Estimated by a model fitted to DFT

At the estimated r2SCAN+rVV10 level, Pm-3m HoHg(111) on P63/mmc Os(10-11) shows an ideal work of separation of 3.79 J m-2.

At the estimated r2SCAN+rVV10 level, body-centered cubic Nb(100) on top of monoclinic La$_{2}$SiO$_{5}$(010) (remark: this method failed a lab check: work of separation) shows an ideal work of separation of 1.39 J m-2.

At the estimated r2SCAN+rVV10 level, Pm-3m NdCd(111) on Fm-3m NaCl(110) (remark: this method failed a lab check: work of separation) shows an ideal work of separation of 0.61 J m-2.

At the estimated r2SCAN+rVV10 level, orthorhombic Ti$_{9}$Se$_{2}$(010) on top of tetragonal BaTe$_{2}$(112) (remark: this method failed a lab check: work of separation) shows an ideal work of separation of 1.84 J m-2.